Estimates, from a fitted model

For each compound: ML-estimated volume per atom [Å³]; ML-estimated shear modulus G [GPa]; ML-estimated Vickers hardness H_V [GPa]
TmAs<sub>5</sub>O<sub>14</sub> (C2/c) | 13.04, 38, 5.9
MnPdF<sub>6</sub> | 12.61, 24, 3.89
BaCaMgSi<sub>2</sub>O<sub>7</sub> | 13.45, 46, 6.5
Ru4Be2O | 11.15, 110, 10.5
K<sub>2</sub>Nd<sub>7</sub>Te<sub>2</sub> | 35.1, 16, 1.14
SrYCuSe3 | 24.2, 27, 2.28
La<sub>11</sub>Sc<sub>3</sub>C<sub>18</sub> | 17.38, 47, 7.2
C<sub>6</sub>CuH<sub>22</sub>Li<sub>4</sub>O<sub>8</sub> | 8.47, 12, 1.99
C<sub>4</sub>GaLi<sub>3</sub>O<sub>4</sub>V | 11.03, 38, 5.7
Cs<sub>12</sub>Sn<sub>8</sub>SiO<sub>4</sub> | 38.4, 7.8, 1.30
Ca<sub>2</sub>NaSbS<sub>4</sub> | 23.6, 25, 1.92
GdCa<sub>2</sub>TaO<sub>6</sub> | 13.28, 79, 7.6
YS<sub>11</sub> | 25.7, 7.9, 1.15
K<sub>3</sub>YAs<sub>2</sub>S<sub>8</sub> | 27.4, 10, 1.28
Ca<sub>2</sub>P<sub>3</sub>Pb<sub>3</sub>ClO<sub>12</sub> (P6<sub>3</sub>/m) | 14.45, 32, 3.16
SrY<sub>2</sub>Mn<sub>2</sub>O<sub>7</sub> | 12.27, 76, 10.8
K<sub>4</sub>SrSi<sub>3</sub>O<sub>9</sub> | 15.89, 29, 4.21
InAu5P | 17.82, 17, 1.79
Pr<sub>2</sub>Mn<sub>3</sub>Ag<sub>9</sub>P<sub>7</sub> | 17.97, 38, 2.91
H<sub>2</sub>Na<sub>2</sub>O<sub>5</sub>Se | 12.36, 15, 1.26
CrZn(MgO<sub>2</sub>)<sub>4</sub> | 10.59, 68, 9.3
Rb2LuBr6 | 34.6, 6.8, 0.51
RbEuC<sub>2</sub>O<sub>6</sub> | 13.85, 24, 4.52
SiHg (R-3m) | 21.3, 19, 1.79